# Machine-learning estimates for possibly hypothetical materials

ML-r2SCAN run on TaNbSb4 (Cmmm) finished: shear modulus G = 65 GPa
ML-RPBE run on ZrNi₃Ge₃(116) surface (I4/mmm) finished: CO adsorption energy using the revised PBE functional of Hammer, Hansen and Nørskov = -1.4 eV
ML-r²SCAN+rVV10 run on BL YTeI (remark: this method failed a lab check) finished: W_sep = 0.20 J m-2
ML-r2SCAN run on Li5Si2 (R-3m) finished: bulk modulus B = 39 GPa
ML-r²SCAN+U+rVV10 run on FeI₃F₄ (Imm2) finished: effective hole mass = 0.9 m0
ML-r2SCAN run on Rb₄NaHfAsO₇ (Pnma) finished: electron effective mass m* = 0.5 m0
ML-r2SCAN run on glassy (SiO₂)₀.₆₅(ZrO₂)₀.₁₆(TiO₂)₀.₁₆(CaO)₀.₀₃ (remark: a learned potential made the glass) finished: ε(0) = 7.1
ML-r²SCAN+rVV10 with HSE06 band edges run on NdGa₂ (0001)/PbSe (100) stack (remark: this method failed a lab check; 4f levels left out) finished: E_c − E_F at the interface = -0.3 eV
ML-RPBE run on Lu₃InC(041) surface (Cmcm) finished: CO adsorption energy using the revised PBE functional of Hammer, Hansen and Nørskov = -2.1 eV
ML-r2SCAN run on Ba₅Zn₂Sn (I4/mcm) finished: predicted band gap = 0.0 eV
ML-r2SCAN run on HfI₂Cl₂(10-1) surface (P2/c) finished: ionization potential = 6.8 eV
ML-r2SCAN run on Sc₃AlN(111) surface (Pm-3m) finished: WF = 4.3 eV
ML-HSE06 + spin-orbit coupling run on GaAs/Zn0.125Cd0.25Mg0.625Se on Zn0.5Cd0.5Se(001) (remark: this method failed a lab check) finished: valence band step from Zn₀.₁₂₅Cd₀.₂₅Mg₀.₆₂₅Se to GaAs = 1.5 eV
ML-r²SCAN+rVV10 run on glassy (SiO₂)₀.₆₆₃(P₂O₅)₀.₁₂₄(TiO₂)₀.₂₁₃ (remark: a learned potential made the glass) finished: formation energy E_f = -2.9 eV atom⁻¹
ML-HSE06 run on amorphous Si71La29 oxynitride with 11% N (remark: a learned potential made the glass) finished: predicted band gap including tail states = 4.9 eV
ML-r²SCAN with HSE06 band edges run on Si (111)–ZrNi₂Si₂ interface, with interfacial Ir (remark: this method failed a lab check) finished: E_c − E_F at the interface = 0.5 eV
an ML model of a learned potential run on glassy Si₈Se₉S₈₃ (at.%) finished: density ρ = 2.1 g cm⁻³
ML-r2SCAN run on Ti₅Sb₃P(30-34) surface (P6₃/mcm) finished: surface energy per unit area = 1.1 J m-2
ML-HSE06 + spin-orbit coupling run on GaSb/In0.5Ga0.5As0.4375Sb0.5625 on AlSb(110) (remark: this method failed a lab check) finished: valence band step from In₀.₅Ga₀.₅As₀.₄₃₇₅Sb₀.₅₆₂₅ to GaSb = 0.2 eV
ML-r²SCAN+rVV10 run on NbN (100)/1L-α-In₂Se₃ (tetrahedral In down) junction finished: ideal work of separation (unrelaxed) = 1.5 J m-2
ML-HSE06 run on SiC (P63mc), S on C's site (remark: further charges may be stable) finished: charge-state transition level (+1/0) referenced to the VBM = 2.7 eV
ML-r²SCAN+rVV10 run on Rh (001) on TiN (001) (remark: this method failed a lab check) finished: ideal work of separation = 3.3 J m-2
ML-r2SCAN run on Hf2InN (P63/mmc), (11-23) surface finished: WF = 3.9 eV
ML-r2SCAN run on La₂ZnGa₂(001) surface (I4/mmm) finished: surface energy per unit area = 0.8 J m-2